1. monoclinic FeMnO4 (P2/m, monoclinic), (101) slab: ML-r2SCAN meta-GGA work function 6.87 eV
2. tetragonal Zr9Fe2Cu9Si4Pd12 (I-4m2, tetragonal): ML-r2SCAN meta-GGA plasma energy 2.17 eV
3. lanthanum tantalate (001)/gallium germanium telluride (0001) interface: ML-r²SCAN+rVV10 (remark: this method failed a lab check) separation work 0.34 J m-2
4. FeAl3Sn2 (Pbcn): ML-r2SCAN meta-GGA room-temperature resistivity 60 μΩ cm
5. rhombohedral Ni2In2CaS6 (R-3m, rhombohedral): ML-r2SCAN meta-GGA high-frequency dielectric constant ε∞ 7.03
6. hexagonal GaFeU (P-62m, hexagonal): ML-r2SCAN meta-GGA plasma energy 2.45 eV
7. KBiSiO4 (P1): ML-r2SCAN meta-GGA effective mass of electrons 1.27 m0
8. VSe4(11-1) (C2/c) contacted by silver(110): ML-r²SCAN+rVV10 with HSE06 band edges (remark: this method failed a lab check) Schottky barrier height for electrons 0.67 eV
9. amorphous Si-Sr-O-N (cation ratio Si:Sr = 65:35, N/(N+O) = 0.27): ML-r2SCAN meta-GGA (remark: a learned potential made the glass) formation energy -2.54 eV atom⁻¹
10. monoclinic Li5SbO5 (C2/c, monoclinic), (010) slab: ML-r2SCAN meta-GGA ionisation energy 5.67 eV
11. rhombohedral Be3Fe2B (R-3m, rhombohedral): ML-r2SCAN meta-GGA bulk elastic modulus 177 GPa
12. trigonal Ta4O3Te2 (P3m1, trigonal): ML-r2SCAN meta-GGA predicted bandgap energy 0.00 eV
13. tetragonal Co2AcSi2 (I4/mmm, tetragonal), (101) slab: an ML model of the study of adsorption in HSE06 (starting from r²SCAN's structures) HSE06 adsorption energy of F -1.74 eV
14. K2Si2S5 (C2/c): ML-r²SCAN+rVV10 (remark: without LO-TO splitting) highest optical phonon frequency at Γ 637 cm^-1
15. monoclinic As2TeSeS (P21/m, monoclinic), (101) slab, from the bulk band edges: ML-HSE06 hybrid DFT ionisation energy 5.34 eV
16. orthorhombic BePtSi (Pnma, orthorhombic): ML-r2SCAN meta-GGA plasma energy 4.64 eV
17. tetragonal Al2Ag2La (I4/mmm, tetragonal): ML-r2SCAN meta-GGA shear modulus μ 33.6 GPa
18. tetragonal Pd5Sn4Zn2Mg19 (I41/acd, tetragonal): ML-r2SCAN meta-GGA formation energy per atom -0.37 eV atom⁻¹
19. Hf3AlC (Cmcm), Al and Hf on each other's sites, charge: 0: ML-r2SCAN meta-GGA antisite pair formation energy (nearby sites) 3.23 eV
20. amorphous Si75Ni25 oxynitride with 64% N: ML-r²SCAN+rVV10 (remark: a learned potential made the glass) density ρ 3.29 g/cm3
21. hexagonal LaCa3 (P63/mmc, hexagonal): ML-r2SCAN meta-GGA shear modulus μ 10.6 GPa
22. monoclinic ZrBa2S4 (P21/m, monoclinic): ML-r²SCAN+rVV10 predicted bandgap energy 2.88 eV
23. chromium dioxide (110)/germanium(111) interface: ML-r²SCAN+rVV10 (remark: this method failed a lab check) separation work 2.13 J m-2
24. rhombohedral TiCaAsP (R3m, rhombohedral): ML-r2SCAN meta-GGA predicted bandgap energy 0.00 eV
25. magnesium antimonate (100)/body-centered cubic tungsten(110) interface: ML-r²SCAN+rVV10 (remark: this method failed a lab check) separation work 3.95 J m-2
26. molybdenum(110) bonded to TiO2-terminated cubic perovskite-type strontium titanate (001): ML-r²SCAN+rVV10 with HSE06 band edges Schottky barrier height for electrons 0.12 eV
27. amorphous lanthanum silicon oxide (Si/(La+Si) = 0.16): ML-r2SCAN meta-GGA (remark: a learned potential made the glass) static dielectric constant 23.2
28. Ta2Se/1L-SnSe2 contact: ML-r²SCAN+rVV10 unrelaxed W_sep 0.45 J m-2
29. Ga0.625In0.375As/In0.6875Al0.3125As0.5P0.5 heterojunction, strained to GaAs (110): ML-HSE06 + SOC (remark: this method failed a lab check) CBM of In0.6875Al0.3125As0.5P0.5 relative to In0.375Ga0.625As 0.31 eV
30. triclinic Ca3Ga2Te6Pb3Cl26 (P-1, triclinic): ML-HSE06 hybrid DFT predicted bandgap energy 2.24 eV
31. triclinic WMo3Dy2Li2O16 (P1, triclinic): ML-HSE06 hybrid DFT (remark: 4f levels left out) predicted bandgap energy 4.85 eV
32. AuCu on a diamond(001) substrate: ML-r2SCAN meta-GGA γ_int 4.56 J m-2